Surrogate-model predictions

1. ZrCl2(0001)/NaBr(100) interface: ML-estimated r2SCAN+rVV10 work of separation (WoS) 0.17 J m-2
2. I4/mcm Hf2Ge(211) on Pm-3n V3Ge(100): ML-estimated r2SCAN+rVV10 work of separation (WoS) 3.73 J m-2